Approximate values from a learned model for materials that may not exist

ML-r²SCAN gives Ti3Cu on amorphous HfO2 with 4.5 O/nm² between them (remark: a learned potential made the glass; this method failed a lab check) a gate electrode EWF of 3.67 eV.

ML-HSE06 predicts that C17H18Br2N2O in C2/c has a predicted bandgap of 4.13 eV.

ML-r2SCAN+rVV10 predicts that F-43m CdS(110) on P63/mmc Li3As(0001) (remark: this method failed a lab check) has an interfacial work of separation of 0.91 J m-2.

ML-r2SCAN+rVV10 gives BaAg2(121) [Imma]/KI(100) [Fm-3m] (remark: this method failed a lab check) an interfacial work of separation of 0.36 J m-2.

ML-r2SCAN+rVV10 predicts that NdOBr(001) [P4/nmm]/Na2S5(110) [Pnma] (remark: this method failed a lab check) has an interfacial work of separation of 0.19 J m-2.

ML-r²SCAN gives MnRhP2 in Pmc21 a modulus of rigidity (G) of 90 GPa.

ML-r2SCAN+U and HSE06 predicts that GaSnMoO6 in Pca21 has a static k value of 22.6.

ML-r²SCAN predicts that the (110) ZrRh5 surface in F-43m has a γ_surf of 2.30 J m-2.